Estimates, from a fitted model

# ML-estimated Debye temperature [kelvin]; ML-estimated formation enthalpy [eV/atom]
YGaS3 = 300, -1.66
Ce4SnIr = 160, -0.67
Cr1.584Cu0.396Mo0.12Ti0.9 = 450, -0.08
LaGa2Si2 [I4/mmm] = 330, -0.50
LaCu2Ge0.78P1.22 = 350, -0.73
YNi2O2C = 440, -1.53
Ta39TiV3Pd = 260, -0.01
Ti2GaAu = 310, -0.48